{"compound": "tetragonal Ba-La-Pd-Hg compound Ba2LaPd4Hg3", "space_group": "P-4m2, no. 115", "method": "ML-r²SCAN+rVV10", "formation energy [eV/atom]": -0.58}
{"compound": "monoclinic Eu-Cu-Bi compound EuCuBi", "space_group": "C2/m, no. 12", "system": "(50-1) face", "method": "an ML model of the study of adsorption in HSE06+D4 (starting from r²SCAN+rVV10's structures)", "adsorption energy of CO by HSE06+D4 [eV]": -0.94}